compound	method	remark	EWF [eV]
largely disordered HfCd on an a-ZrO2 substrate, interfacial oxygen 7 nm⁻²	ML-r2SCAN	a learned potential made the glass; this method failed a lab check	3.6
CuHf on amorphous SiO2	ML-r2SCAN	a learned potential made the glass; this method failed a lab check	3.9
Zr3Al on an a-HfSiO4 substrate, interfacial oxygen 4.5 nm⁻²	ML-r2SCAN	a learned potential made the glass; this method failed a lab check	4.0
crystalline TaMo on an a-Al2O3 substrate, interfacial oxygen 4.5 nm⁻²	ML-r2SCAN	a learned potential made the glass; this method failed a lab check	4.3
crystalline HfYN2 on amorphous HfSiO4 with 2 O/nm² between them	ML-r2SCAN	a learned potential made the glass; this method failed a lab check	4.0
CaBi on an a-ZrO2 substrate	ML-r2SCAN	a learned potential made the glass; this method failed a lab check	3.6
Fe on amorphous ZrO2	ML-r2SCAN	a learned potential made the glass; this method failed a lab check	4.3
PtTa on an a-HfSiO4 substrate	ML-r2SCAN	a learned potential made the glass; this method failed a lab check	4.4
largely disordered CrZr on amorphous Al2O3	ML-r2SCAN	a learned potential made the glass; this method failed a lab check	3.5
Ba3Sb on amorphous SiO2	ML-r2SCAN	a learned potential made the glass; this method failed a lab check	2.8
crystalline Mo3WC4 on an a-HfO2 substrate, interfacial oxygen 4.5 nm⁻²	ML-r2SCAN	a learned potential made the glass; this method failed a lab check	4.4
Mg3Hf on an a-ZrO2 substrate	ML-r2SCAN	a learned potential made the glass; this method failed a lab check	3.5
largely disordered BaMg on an a-HfO2 substrate	ML-r2SCAN	a learned potential made the glass; this method failed a lab check	3.2
AlHf on an a-Al2O3 substrate	ML-r2SCAN	a learned potential made the glass; this method failed a lab check	3.7
crystalline NbAlN2 on an a-SiO2 substrate	ML-r2SCAN	a learned potential made the glass; this method failed a lab check	4.0
crystalline HfIrN2 on an a-Al2O3 substrate, interfacial oxygen 2 nm⁻²	ML-r2SCAN	a learned potential made the glass; this method failed a lab check	4.5
Lu3Sn on an a-HfO2 substrate	ML-r2SCAN	a learned potential made the glass; this method failed a lab check	3.3
largely disordered IrLu on an a-HfO2 substrate	ML-r2SCAN	a learned potential made the glass; this method failed a lab check	3.6
crystalline Nb3Ir on amorphous ZrO2	ML-r2SCAN	a learned potential made the glass; this method failed a lab check	3.8
crystalline Nb3MoN4 on amorphous ZrO2	ML-r2SCAN	a learned potential made the glass; this method failed a lab check	3.7
largely disordered CaCd on an a-ZrO2 substrate, interfacial oxygen 4.5 nm⁻²	ML-r2SCAN	a learned potential made the glass; this method failed a lab check	3.6
TiFe on amorphous ZrO2	ML-r2SCAN	a learned potential made the glass; this method failed a lab check	3.8
Pb3Ni on an a-SiO2 substrate	ML-r2SCAN	a learned potential made the glass; this method failed a lab check	3.9
IrZn on an a-SiO2 substrate	ML-r2SCAN	a learned potential made the glass; this method failed a lab check	4.0